Output of a DFT surrogate for real and hypothetical materials.

Q: What does ML-r2SCAN+rVV10 give for a film of MnF2 (100) (P42/mnm) on SrTiO3 (100) (Pm-3m) (remark: this method failed a lab check)?
A: The work of separation per unit area is 1.15 J m⁻².

Task: estimate the ML-r2SCAN+rVV10 result for a film of Co2Al9 (101) (P21/c) on HfGeO4 (112) (I41/a) (remark: this method failed a lab check).
Answer: work of separation per unit area 2.70 J m⁻²